Machine-learning estimates, not calculations

[surrogate r2SCAN+rVV10] Pb(001) bonded to Ta-ended TaN(10−11) (tungsten carbide structure) (remark: this method has passed no lab check, and failed one on pairs that react): interfacial work of separation = 2.2 J/m2
[surrogate r2SCAN+rVV10] Co2FeSi(111) (Fm-3m)/Pd3Te2(021) (Cmcm) interface: interfacial work of separation = 3.3 J/m2
[surrogate r2SCAN+rVV10] Cu2GeTe3(010) (Imm2)/ZrO2(110) (Pca2_1) interface (remark: this method failed a lab check: work of separation): interfacial work of separation = 0.6 J/m2
[surrogate r2SCAN+rVV10] Pm-3m LuPd(110) on R-3m BaSiF6(10-10) (remark: this method failed a lab check: work of separation): interfacial work of separation = 0.6 J/m2
[surrogate r2SCAN+rVV10] Ni3P(110) (I-4)/SrNb4O6(001) (P4/mmm) interface: interfacial work of separation = 1.5 J/m2
[surrogate r2SCAN+rVV10] HfSiS(001) (P4/nmm)/Li(110) (Im-3m) interface: interfacial work of separation = 1.2 J/m2
[surrogate r2SCAN+rVV10] TaS2(0001) (P6_3/mmc)/BaZrO3(100) (Pm-3m) interface (remark: this method failed a lab check: work of separation): interfacial work of separation = 0.6 J/m2
[surrogate r2SCAN+rVV10] CoAl(110) bonded to LaAlO3(11−20) (rhombohedral perovskite structure) (remark: this method failed a lab check: a work of adhesion's change between two substrates): interfacial work of separation = 1.3 J/m2